Q: What does an ML model of the study of adsorption in HSE06+D4 (starting from r2SCAN's structures) give for the (100) surface of YAg3Al2 (Cmmm)?
A: The energy of adsorption of fluorine from D4-corrected HSE06 is -2.31 eV.

Task: estimate the ML-r2SCAN result for InGaAs2(110) covered by CaGe.
Answer: interface energy -0.31 J/m^2

Q: What does an ML model of a learned potential give for amorphous Sb75Al25 oxide?
A: The density is 4.19 g cm⁻³.

Task: estimate the ML-HSE06 result for K6Na4Li2Zr3O12 (Immm).
Answer: optical permittivity ε_opt 2.85

Task: estimate the ML-r2SCAN+rVV10 result for orthorhombic B13TeH16O4 (Cmcm, no. 63).
Answer: ΔHf -0.42 eV/atom

Q: What does ML-r2SCAN give for orthorhombic Mg3ScFe4(110) surface (Pmma, no. 51)?
A: The surface formation energy is 1.19 J/m^2.

Task: estimate the ML-r2SCAN+D3 result for Ga5Si11Se84 glass (remark: a learned potential made the glass).
Answer: formation energy -0.14 eV/atom

Task: estimate the ML-HSE06 result for tetragonal Sn9Sb8 (P4/m, no. 83).
Answer: predicted band-gap energy 0.00 eV

Task: estimate the ML-r2SCAN result for F-terminated diamond(111) covered by Mo3Si.
Answer: interface energy -3.04 J/m^2

Q: What does ML-r2SCAN+rVV10 give for Fm-3m Cu(100) on F-43m BeSe(110) (remark: this method failed a lab check)?
A: The W_sep is 0.96 J/m^2.

Q: What does ML-r2SCAN give for rhombohedral Sc2MnZn16(10-11) surface (R3m, no. 160)?
A: The NH3 adsorption energy using the regularized-restored SCAN (r²SCAN) functional is -1.04 eV.

Q: What does ML-r2SCAN+rVV10 give for tetragonal LiTl3ZnSb4Te7As2(107) surface (I4/mmm, no. 139)?
A: The surface formation energy is 0.35 J/m^2.

Task: estimate the ML-r2SCAN+rVV10 result for Co(0001) on Ti-ended Ti2SC(0001) (211 MAX structure) (remark: this method failed a lab check).
Answer: W_sep 4.74 J/m^2

Q: What does ML-r2SCAN+rVV10 with HSE06 band edges give for the cubic LaMg(100)/cubic ZnGa2O4(110) interface (remark: this method failed a lab check)?
A: The Ec − EF at the interface is 0.26 eV.

Q: What does ML-r2SCAN give for hexagonal Pa4TiMo (P6/mmm, no. 191)?
A: The plasma frequency ωp is 3.85 eV.

Q: What does ML-r2SCAN with HSE06's shift give for Te18Ge10Se72 glass (remark: a learned potential made the glass; this method failed a lab check)?
A: The predicted Tauc band gap is 1.23 eV.

Q: What does an ML model of a dielectric-dependent hybrid + spin-orbit coupling give for the LaIn0.5Y0.5O3–BaGeO3 heterointerface, strained to SrHfO3 (001) (remark: this method failed a lab check)?
A: The CBM of BaGeO3 relative to LaIn0.5Y0.5O3 is -4.04 eV.

Task: estimate the ML-r2SCAN result for Mn3As7 (Im-3m).
Answer: ΔHf -0.10 eV/atom

Task: estimate the ML-r2SCAN with HSE06 band edges result for 6H-SiC(0001) covered by MoN (remark: this method failed a lab check).
Answer: Ec − EF at the interface 1.12 eV

Q: What does ML-r2SCAN+rVV10 give for YGaSeS2 (Pnma)?
A: The modulus of rigidity is 27.9 GPa.

Q: What does an ML model of a dielectric-dependent hybrid + spin-orbit coupling give for the LaAl0.5Y0.5O3–NaTaO3 heterointerface, strained to KSbO3 (001) (remark: this method failed a lab check)?
A: The CBM of NaTaO3 relative to LaAl0.5Y0.5O3 is -2.59 eV.

Q: What does ML-r2SCAN give for a neutral oxygen-site vacancy in rhombohedral Tl7HgMn8O28 (R-3m, no. 166) (oxygen-rich environment)?
A: The ΔEf is 0.66 eV.

Task: estimate the ML model of a dielectric-dependent hybrid + spin-orbit coupling result for KTa0.25Sb0.75O3/Sr0.5Pb0.5HfO3 on SrTiO3(001) (remark: this method failed a lab check).
Answer: CBM of Sr0.5Pb0.5HfO3 relative to KTa0.25Sb0.75O3 2.25 eV

Task: estimate the ML-r2SCAN result for Pt2Ge on Si(110).
Answer: interface energy -0.73 J/m^2

Q: What does ML-r2SCAN+rVV10 give for tetragonal KCaPt6N2(211) surface (I4/mmm, no. 139)?
A: The workfunction is 3.93 eV.

Q: What does ML-r2SCAN+rVV10 give for tetragonal SrMn2Sb2 (I4/mmm, no. 139)?
A: The effective mass of holes is 0.58 mₑ.

Q: What does ML-r2SCAN give for a solid solution of aluminum in platinum at a temperature of 400 K?
A: The ΔG_seg at grain boundaries is -0.05 eV.

Task: estimate the ML-r2SCAN result for Cs6RbSm3Mg3H6F16 (C2).
Answer: conduction-band effective mass 2.25 mₑ

Task: estimate the ML model of a dielectric-dependent hybrid + spin-orbit coupling result for the β-In0.25Ga1.75O3–β-Al1.25Ga0.75O3 heterointerface, strained to β-AlGaO3 (001) (remark: this method failed a lab check).
Answer: CBM of β-Al1.25Ga0.75O3 relative to β-In0.25Ga1.75O3 1.43 eV

Q: What does ML-r2SCAN with hybrid band edges give for amorphous Sm0.7Sc0.3O1.5/single-layer MoTe2 (remark: a learned potential made the glass; this method failed a lab check; 4f levels left out)?
A: The conduction-band offset ΔEc (barrier for electrons) is 2.78 eV.

Q: What does ML-HSEsol give for rhombohedral In18As15S4 (R3, no. 146)?
A: The predicted band-gap energy is 0.00 eV.

Q: What does ML-r2SCAN+rVV10 give for La0.63Al0.23Hf0.07Y0.07O0.9N0.423 glass (remark: a learned potential made the glass)?
A: The elastic modulus (E) is 87 GPa.